Calculated results with some random noise added

According to approximate HSE06, a carbon vacancy defect adjacent to a silicon vacancy defect (VC–VSi) in 3C-CSi (remark: v_Si can rearrange into a lower defect) has an association energy (energy cost of separating the pair) for v_C^0 + v_Si^- ⇌ (v_C–v_Si)^- of 3.41 eV.

According to approximate HSE06, tin replacing hafnium adjacent to strontium replacing hafnium (SnHf–SrHf) in monoclinic HfO2 (remark: the host may rearrange around Sn_Hf–Sr_Hf(+1); a lower state of Sn_Hf–Sr_Hf(+1) may be missing; the host may rearrange around Sn_Hf–Sr_Hf(0)) has a (+/0) charge transition level above the VBM of 0.74 eV.